# Estimates from a network trained on simulations for real and hypothetical materials

At the ML-r²SCAN level, NbCr2 on an AlGaN2(0001) substrate shows an interface energy of 1.04 J/m².

At the ML-HSE06 level, the Ni-Au compound NiAu3 (space group Pmm2) shows an estimated band gap of 0.00 eV.